Machine-learning estimates, not calculations

At the surrogate r2SCAN+rVV10 level, bct In(101)/cubic Ir(111) shows an ideal work of separation (W_sep) of 3.18 J m⁻².